Output of a DFT surrogate.

SiNi(BO3)2 [R-3] by ML-r2SCAN → mean electron mass 13.3 m_e
Sr6Te6P8Pb3Se15 [P21] by ML-r2SCAN+rVV10 → mean electron mass 0.89 m_e
CsLiPaSe3 [Cmcm] by ML-r2SCAN+rVV10 → mean electron mass 9.8 m_e
Li3Fe2O5 [Cm] by ML-r2SCAN+U → mean electron mass 3.8 m_e
CsCaTlBr6 [P312] by ML-r2SCAN+rVV10 → mean electron mass 1.15 m_e
CuZnRhF6 [P42nm] by ML-r2SCAN → mean electron mass 2.52 m_e
Ba6Sb2AsN [P21/c] by ML-r2SCAN+rVV10 → mean electron mass 0.49 m_e
KCr5Se8 [Pc] by ML-r2SCAN → mean electron mass 1.84 m_e